Within ML-r2SCAN+rVV10, CaC2O4N4H6 [P-4] is found to have a hole DOS effective mass of 8.5 m₀.
Ba4Ca14Ni6AgBi2 [Pmm2] was studied in ML-r2SCAN meta-GGA, where its dip reflectance equals 44.6 %.
Within ML-r2SCAN shifted to the HSE06 gap, cadmium diphosphate [P1̄] is found to have a direct absorption edge (α = 1 μm⁻¹) of 5.83 eV.
Ta₃TiV₂Ga₃Mo₃ [Cmcm] was studied in ML-r2SCAN meta-GGA, where its cell volume per atom equals 15.6 Å³/atom.
Sr₂AuZn [Amm2] was studied in ML-r2SCAN meta-GGA, where its LSPR quality factor −ε′/ε″ (λ = 633 nm) equals 1.23.
Within ML-r2SCAN meta-GGA, Ba₂Ta₈O₁₁ [I4/mmm] is found to have a N(E_F) of 0.206 per eV per atom.
LaSiPd₃S [Imm2] was studied in ML-r2SCAN meta-GGA, where its ρ_calc equals 7.75 g cm⁻³.
Within ML-r2SCAN meta-GGA, WRu₄ [I4/m] is found to have a Debye temperature θ_D of 491 K.
KH₅As₂O₈ [C2/c] was studied in ML-r2SCAN shifted to the HSE06 gap, where its constringence equals 62.3.
Sr3CoNb2O9 [P-3m1] was studied in ML-r2SCAN+U, where its estimated logarithmic volume derivative of the minimum direct bandgap equals 4.52 eV.
LaHfO₂(AsO₄) [P2₁/c] was studied in ML-r2SCAN+rVV10, where its estimated minimum direct energy gap equals 4.73 eV.
MgAg4Cu3 [Pmm2] was studied in ML-r2SCAN meta-GGA, where its dip reflectance equals 47.9 %.
Within ML-r2SCAN+SOC, La(TeO3)F [P21/c] is found to have a conduction band spin splitting parameter α_c of 0.0000 eV Å.
Within ML-r2SCAN meta-GGA, PtAu₂Ga₂Ge₂ [C2/m] is found to have a product of bulk resistivity and mean free path (ρ_0λ) along the optimal axis of 10.4 ×10⁻¹⁶ Ω m².
ordered Mg₀.₇₅Zn₀.₂₅Sb [R3] was studied in ML-r2SCAN shifted to the HSE06 gap, where its direct absorption edge (α = 10 μm⁻¹) equals 1.57 eV.
Cd2Sn2GeTe3SeS [P3m1] was studied in ML-r2SCANh, where its estimated band gap with SOC equals 0.97 eV.
nickel(II) perchlorate [R3̄] (300 K) was studied in ML-r2SCAN+rVV10, where its wavenumber below which vibrational modes carry 90% of the heat current equals 161 cm-1.
TiNb2Ru [F-43m] was studied in ML-r2SCAN meta-GGA, where its second-order elastic constant C12 equals 140 GPa.
Sr₂AgFe₇ [P4̄m2] was studied in ML-r2SCAN meta-GGA, where its 400–700 nm absorption cross section per volume of a sphere in water in the small-particle limit equals 20.0 μm²/μm³.
MgPdPt₂O₆ [Cmmm] (300 K) was studied in ML-r2SCAN meta-GGA, where its heat-capacity-weighted anharmonic linewidth (% of frequency) equals 0.99.
Within ML-r2SCAN meta-GGA, NRhSn [F4̄3m] is found to have a speed of sound (transverse waves) of 2.29 km/s.
Within ML-r2SCAN meta-GGA, Mg₂IrZn [Cmcm] is found to have a product of bulk resistivity and mean free path (ρ_0λ) along the optimal axis of 13.0 ×10⁻¹⁶ Ω m².
Within ML-r2SCAN meta-GGA, Rb₂MnZn₂NiGe₄ [P4/nmm] is found to have an average sound velocity of 2.14 km/s.
Within ML-r2SCAN+rVV10, the K-terminated KMgF₃(001)/In(101) interface (remark: this method failed a lab check) is found to have a Young contact angle θ_Y of 119 degrees.
HfRu(110) covered by CuAl(001), fit 3 was studied in ML-r2SCAN+rVV10, where its junction contact potential equals -0.08 eV.
MnSi₃ [Cmcm] was studied in ML-r2SCAN meta-GGA, where its ε_2 at 1.25 eV excluding the intraband (Drude) term equals 11.8.
Ba₂CaP₂ [Ibam] was studied in ML-r2SCAN+rVV10, where its conduction-band effective mass along c equals 0.32 m₀.
Ca₂ZrSnPtS₇ [Imm2] was studied in ML-r2SCAN+rVV10 shifted to the HSE06 gap, where its refractive index n in the crystallographic c direction at λ = 589 nm equals 3.13.
Zr₈Rh₃Cu [P4/mmm] was studied in ML-r2SCAN meta-GGA, where its ε_2 at 0.75 eV excluding the intraband (Drude) term equals 54.
Zr2CoRu [P4/mmm] was studied in ML-r2SCAN meta-GGA, where its lowest energy among non-FM spin configurations, referenced to FM equals 15 meV per magnetic atom.
Within ML-r2SCAN meta-GGA, a (102̄)-oriented Y₂Ga₂O₇ surface [P2₁] is found to have an estimated surface bandgap E_g of 2.76 eV.
RhZn₅ [P6̄2m] was studied in ML-r2SCAN meta-GGA, where its second-order elastic constant C12 equals 106 GPa.